Estimates for ideal, clean interfaces

Compound  Method  Remark  Result
Nb4AlC3(0001) [P63/mmc] on TiGe2(111) [Fddd]  ML-estimated r2SCAN+rVV10  -  work of interfacial separation 3.6 J m-2
I4/mcm Zr2Ni(211) on Pm-3m LaSn3(110)  ML-estimated r2SCAN+rVV10  -  work of interfacial separation 2.8 J m-2
NbB(010) [Cmcm] on NbP(001) [I41md]  ML-estimated r2SCAN+rVV10  -  work of interfacial separation 4.2 J m-2
Mo5Si3(110) [I4/mcm] on CaCl2(010) [Pnnm]  ML-estimated r2SCAN+rVV10  this method failed a lab check: work of separation  work of interfacial separation 0.7 J m-2
YbPd(110) [Pm-3m] on Ge(110) [Fd-3m]  ML-estimated r2SCAN+rVV10  this method failed a lab check: work of separation  work of interfacial separation 2.3 J m-2
ZrW2(110) [Fd-3m] on Cu3Au(110) [Pm-3m]  ML-estimated r2SCAN+rVV10  -  work of interfacial separation 4.6 J m-2
MgAu(111) [Pm-3m] on Sr4P2O(101) [I4/mmm]  ML-estimated r2SCAN+rVV10  this method failed a lab check: work of separation  work of interfacial separation 1.4 J m-2
Im-3m Nb(111) on P63/mmc Ta2GaC(0001)  ML-estimated r2SCAN+rVV10  -  work of interfacial separation 4.3 J m-2
Li(110) in contact with YB6(111) (calcium hexaboride type)  ML-estimated r2SCAN+rVV10  this method has passed no lab check, and failed one on pairs that react  work of separation (WoS) 1.4 J m-2
Ag3Sn(100) [Pmmn] on BaAg2(011) [Imma]  ML-estimated r2SCAN+rVV10  -  work of interfacial separation 1.3 J m-2
YbHg(111) [Pm-3m] on Pd3Sn(111) [Pm-3m]  ML-estimated r2SCAN+rVV10  -  work of interfacial separation 2.3 J m-2
Pb(110) [Fm-3m] on BaTe2(112) [I4/mcm]  ML-estimated r2SCAN+rVV10  this method failed a lab check: work of separation  work of interfacial separation 0.6 J m-2
IrO2(100) [P42/mnm] on BaHBr(001) [P4/nmm]  ML-estimated r2SCAN+rVV10  this method failed a lab check: work of separation  work of interfacial separation 1.3 J m-2
YSi2(11-20) [P6/mmm] on Al(110) [Fm-3m]  ML-estimated r2SCAN+rVV10  -  work of interfacial separation 1.4 J m-2
TiO2(110) [P42/mnm] on ScAuSn(110) [F-43m]  ML-estimated r2SCAN+rVV10  -  work of interfacial separation 1.7 J m-2
In(101) on BaF2(110) (fluorite structure)  ML-estimated r2SCAN+rVV10  this method failed a lab check: a work of adhesion's change between two substrates  work of separation (WoS) 0.3 J m-2